interface of NaSbO3 with SrGeO3 on a (001) NdGaO3 substrate
functional: an ML model of a dielectric-dependent hybrid+SOC
remark: this method failed a lab check
CBM of SrGeO3 relative to NaSbO3: -0.32 eV

interface of PbZr0.5Sn0.5O3 with Ba0.5Pb0.5TiO3 on a (001) BaZr0.25Ti0.75O3 substrate
functional: an ML model of a dielectric-dependent hybrid+SOC
remark: this method failed a lab check
CBM of Ba0.5Pb0.5TiO3 relative to PbZr0.5Sn0.5O3: -0.56 eV

interface of KTa0.5Sb0.5O3 with Na0.5Ag0.5SbO3 on a (001) SrTiO3 substrate
functional: an ML model of a dielectric-dependent hybrid+SOC
remark: this method failed a lab check
CBM of Na0.5Ag0.5SbO3 relative to KTa0.5Sb0.5O3: -2.88 eV

interface of AgNbO3 with KNbO3 on a (001) LaGaO3 substrate
functional: an ML model of a dielectric-dependent hybrid+SOC
remark: this method failed a lab check
CBM of KNbO3 relative to AgNbO3: -0.04 eV

interface of β-Al1.5Ga0.5O3 with β-Al1.25In0.25Ga0.5O3 on a (−201) β-AlGaO3 substrate
functional: an ML model of a dielectric-dependent hybrid+SOC
remark: this method failed a lab check
CBM of β-Al1.25In0.25Ga0.5O3 relative to β-Al1.5Ga0.5O3: -0.52 eV

interface of β-Al0.25In0.25Ga1.5O3 with β-Al0.5In0.5GaO3 on a (−201) β-Ga2O3 substrate
functional: an ML model of a dielectric-dependent hybrid+SOC
remark: this method failed a lab check
CBM of β-Al0.5In0.5GaO3 relative to β-Al0.25In0.25Ga1.5O3: -0.01 eV

interface of Ba0.5Ca0.5TiO3 with PbZrO3 on a (001) KTaO3 substrate
functional: an ML model of a dielectric-dependent hybrid+SOC
remark: this method failed a lab check
CBM of PbZrO3 relative to Ba0.5Ca0.5TiO3: 0.45 eV

interface of YLuO3 with K0.5Na0.5Ta0.5Nb0.5O3 on a (001) BaHf0.75Sn0.25O3 substrate
functional: an ML model of a dielectric-dependent hybrid+SOC
remark: this method failed a lab check
CBM of K0.5Na0.5Ta0.5Nb0.5O3 relative to YLuO3: -3.14 eV

K0.5Ag0.5NbO3/CaZr0.25Sn0.75O3 on LSAT(001)
functional: an ML model of a dielectric-dependent hybrid+SOC
remark: this method failed a lab check
CBM of CaZr0.25Sn0.75O3 relative to K0.5Ag0.5NbO3: 2.30 eV

β-Al1.5Ga0.5O3/β-Ga2O3 on β-Ga2O3(010)
functional: an ML model of a dielectric-dependent hybrid+SOC
remark: this method failed a lab check
CBM of β-Ga2O3 relative to β-Al1.5Ga0.5O3: -1.45 eV

interface of KNbO3 with PbTiO3 on a (001) BiAl0.25Sc0.75O3 substrate
functional: an ML model of a dielectric-dependent hybrid+SOC
remark: this method failed a lab check
CBM of PbTiO3 relative to KNbO3: 0.49 eV

interface of β-AlIn0.5Ga0.5O3 with β-Al0.5Ga1.5O3 on a (010) β-Ga2O3 substrate
functional: an ML model of a dielectric-dependent hybrid+SOC
remark: this method failed a lab check
CBM of β-Al0.5Ga1.5O3 relative to β-AlIn0.5Ga0.5O3: 0.44 eV